Surrogate-model predictions

| Formula | System | Method | Remark | (-/3-) CTL above the VBM [eV] |
|---|---|---|---|---|
| β-Si₃N₄ | nearest-neighbor Se_N–Sn_Si pair | surrogate HSE06 | shallow levels aren't counted | 5.62 |